{"compound": "Al4As3P", "space_group": "No. 25", "system": "vacancy on the Al sublattice (V_Al)", "method": "ML-HSE06", "remark": "further charges may be stable", "(0/+1) level relative to the valence band maximum [eV]": 0.7}
{"compound": "Zn3CdSe4", "space_group": "P-43m", "method": "ML-G0W0 with spin-orbit coupling", "predicted bandgap [eV]": 2.3}